monoclinic CsNa2P11 (#4), Se dopant on a P site by ML-DD-RSH-CAM (remark: further charges may be stable) => E(+/0) - E_VBM 1.52 eV
glassy Ge12P17S24Sb47 by ML-r²SCAN+rVV10 (remark: a learned potential made the glass) => formation energy per atom 0.02 eV atom⁻¹
Fm-3m NbC(100) contact to P-3m1 Ag2BaS2(0001) by ML-r²SCAN+rVV10 with HSE06 band edges (remark: this method failed a lab check) => electron barrier height 0.41 eV
RbSnPS4 (Pnma) by ML-HSE => estimated energy gap 2.61 eV